| Compound | Space group | Case | Method | Ionization energy [eV] |
|---|---|---|---|---|
| orthorhombic CaZrO3 | Pnma | (100) surface, from the bulk band edges | ML-HSE06 | 7.43 |
| monoclinic Ag3In(VO4)2 | C2/m | (112) surface, from the bulk band edges | ML-HSE06 | 7.20 |
| rhombohedral Ti5Fe2Ni2As2O19 | R-3 | (01-12) surface, from the bulk band edges | ML-r2SCAN+U | 5.58 |
| orthorhombic RhGeTe | Pbca | (001) surface, from the bulk band edges | ML-r2SCAN | 5.10 |
| YCuOSe | P4/nmm | (001) surface, from the bulk band edges | ML-r2SCAN | 5.12 |
| Ba7La10S2O28 | R3 | (2-1-13) surface, from the bulk band edges | ML-r2SCAN+U | 4.29 |
| hexagonal BaNiO3 | P6_3mc | (10-10) surface, from the bulk band edges | ML-r2SCAN+U | 4.28 |
| Al4Hf3O12 | P-1 | (111) surface, from the bulk band edges | ML-r2SCAN | 7.30 |
| Bi2WO6 | Cmce | (131) surface, from the bulk band edges | ML-HSE06 | 7.43 |
| trigonal SrCd2As2 | P-3m1 | (10-12) surface, from the bulk band edges | ML-r2SCAN+rVV10 | 4.07 |
| orthorhombic BaCaBiSbO6 | P222 | (120) surface, from the bulk band edges | ML-r2SCAN | 4.90 |
| monoclinic SrP4O11 | P2_1/c | (010) surface, from the bulk band edges | ML-r2SCAN+U | 9.50 |
| orthorhombic BaAgScTe3 | Cmcm | (011) surface, from the bulk band edges | ML-r2SCAN+rVV10 | 4.92 |
| monoclinic Bi2Te3 | C2/c | (11-1) surface, from the bulk band edges | ML-HSE06 | 5.24 |
| orthorhombic Bi2AlP3 | Cmc2_1 | (310) surface, from the bulk band edges | ML-HSE06 | 4.98 |
| tetragonal Ca2MgWO6 | I4/m | (310) surface, from the bulk band edges | ML-r2SCAN | 6.99 |